| Formula | Method | Remark | Result |
|---|---|---|---|
| Sb(01-12) contact to ZrNCl monolayer | ML-r2SCAN+rVV10 with HSE06 band edges | this method failed a lab check | n-type Schottky barrier 0.19 eV |
| cubic Ge(111) covered by cubic CdO(100), lattice match 3 | ML-r2SCAN+rVV10 | this method failed a lab check | work of interfacial separation 1.43 J/m^2 |